orthorhombic CrW3B2 in Fmm2, #42 was studied in ML-r²SCAN, where its volume equals 11.6 Å³/atom. Within ML-r²SCAN, tetragonal ordered BaAl0.8In1.2Se4 in I4mm, #107 is found to have a volume of 30.2 Å³/atom.